## Nb-Mn compound NbMn₃ in No. 221, (111) slab
ML-r2SCAN results
work function: 4.35 eV

## LaVO₄ (lanthanum vanadate) in No. 141, neutral O monovacancy (v_O), O-rich
ML-r2SCAN+U results
formation energy: 5.73 eV

## P₄O₁₀ (phosphorus pentoxide) in No. 146, interstitial O (Oᵢ)
ML-r2SCAN with HSE06 band edges results
remark: further charges may be stable
(0/-1) defect level above the top of the valence band: 2.92 eV

## Mn4Sb2O9 in Pbam
ML-HSE06 results
predicted band gap: 1.99 eV

## FeSi2Ge in P42nm
ML-r2SCAN results
shear modulus μ: 98 GPa

## H14C23BrNO5 in Pnma
ML-r2SCAN+rVV10 results
effective mass (holes): 6.0 m0

## rhombohedral HgIn(10-14)/cubic SrF₂(111) contact
ML-r2SCAN+rVV10 with HSE06 band edges results
remark: this method failed a lab check
Schottky barrier to the conduction band: 3.12 eV

## K₂TcI₄Cl₂ in No. 12
ML-r2SCAN+rVV10 results
me*: 4.2 m0

## K0.5Na0.5TaO3/BaSn0.5Ge0.5O3 on AgTaO3(001)
an ML model of a dielectric-dependent hybrid+SOC results
remark: this method failed a lab check
valence band discontinuity ΔEv (positive if higher in K₀.₅Na₀.₅TaO₃): -0.20 eV

## a-HfO₂-TiO₂-Nb₂O₅ (molar ratio 75.6:20.7:3.6)
ML-r2SCAN results
remark: a learned potential made the glass
dielectric constant κ (static): 21.1

## a-HfO₂/crystalline Hf₃NbN₄ interface, with 2 interfacial O atoms per nm²
ML-r2SCAN results
remark: a learned potential made the glass
unrelaxed W_sep: 4.48 J m-2

## palladium indium arsenide (Pd₇InAs₂) in No. 139, (102) slab
ML-r2SCAN results
work function: 4.65 eV

## Li₂Fe₂B₄PbO₁₁ in No. 121
ML-r2SCAN+U results
effective mass (holes): 5.1 m0

## amorphous Si38Sr37Sc25 oxide
ML-r2SCAN+rVV10 results
remark: a learned potential made the glass
E-modulus: 74 GPa

## indium gallium aluminum bromide (InGaAl₂Br₈) in No. 164, (01-13) slab, from the bulk band edges
ML-HSE06 results
ionisation energy: 6.81 eV

## Ba(110) on Ga2O3(100) (β-gallia structure)
ML-r2SCAN+rVV10 results
remark: this method failed a lab check
interface separation energy: 1.25 J m-2

## In₀.₅₆₂₅Al₀.₃₁₂₅Ga₀.₁₂₅P/GaP₀.₁₂₅As₀.₈₇₅ on GaAs(110)
ML-HSE06+SOC results
remark: this method failed a lab check
valence band discontinuity ΔEv (positive if higher in In₀.₅₆₂₅Al₀.₃₁₂₅Ga₀.₁₂₅P): -0.55 eV

## a-Si₀.₉₇Ti₀.₀₃O₁.₅₈N₀.₂₈
ML-r2SCAN+rVV10 results
remark: a learned potential made the glass
formation energy per atom: -2.63 eV/atom

## a-Ga₂O₃-SiO₂-Al₂O₃ (molar ratio 35.2:43.8:21.1)
ML-r2SCAN+rVV10 results
remark: a learned potential made the glass
density: 3.70 g cm⁻³

## tantalum vanadium silicide (Ta₃VSi₆) in No. 166, neutral Ta monovacancy (v_Ta), Ta-rich
ML-r2SCAN results
formation energy: 3.08 eV

## a-La₀.₅₈Al₀.₄₂O₀.₆N₀.₆
ML-r2SCAN results
remark: a learned potential made the glass
dielectric constant κ (static): 22.7

## thallium sodium silver chloride (Tl₂NaAgCl₆) in No. 225
ML-r2SCAN+U+rVV10 results
effective mass (holes): 1.06 m0

## a-Sc₀.₇₄Mg₀.₂₆O₀.₉₅N₀.₂₈
ML-r2SCAN results
remark: a learned potential made the glass
predicted energy gap including band tails: 2.87 eV

## cesium lanthanum telluride (CsLaTe₂) in No. 166
ML-r2SCAN and r2SCAN+rVV10 results
static dielectric constant: 11.8